Estimated by a model fitted to DFT

ML-estimated DFT-HSE06 predicts that diffusion of the As_O-V_O complex in rutile titanium dioxide (1+ charge state) has a migration barrier of 1.83 eV.
ML-DFT-r2SCAN predicts that W migration by the interstitial mechanism in SiC [P63mc] (4H, charge +3) has a migration barrier of 2.26 eV.
surrogate DFT-r2SCAN gives diffusion of the Si_O-V_O complex in hexagonal lanthanum oxide (neutral charge state) a migration barrier of 2.07 eV.
surrogate DFT-r2SCAN gives Nᵢ diffusion in cuprite cuprous oxide (neutral charge state) a migration barrier of 0.97 eV.
ML-predicted DFT-HSE06 gives Ruᵢ diffusion in diamond-cubic germanium (neutral charge state) a migration barrier of 0.77 eV.
ML-estimated DFT-r2SCAN gives Se migration by the vacancy mechanism in HfO2 [P21/c] (monoclinic, on O's site, paired with a vacancy of O, charge +2) a migration barrier of 2.73 eV.
ML-DFT-r2SCAN predicts that Ta migration by the vacancy mechanism in Pt [Fm-3m] (fcc, on Pt's site, paired with a vacancy of Pt) has a migration barrier of 1.55 eV.
ML-estimated DFT-HSE06 gives diffusion of the Sr_Zn-V_Zn complex in wurtzite zinc oxide (2- charge state) a migration barrier of 1.64 eV.
surrogate DFT-r2SCAN predicts that diffusion of the C_Cu-V_Cu complex in fcc copper has a migration barrier of 1.01 eV.
ML-predicted DFT-r2SCAN gives Luᵢ diffusion in zinc-blende gallium antimonide (3+ charge state) a migration barrier of 1.4 eV.
ML-predicted DFT-r2SCAN gives Nᵢ diffusion in bixbyite indium oxide (3- charge state) a migration barrier of 2.01 eV.
ML-DFT-HSE06 gives Brᵢ diffusion in zinc-blende ZnTe (1- charge state) a migration barrier of 0.83 eV.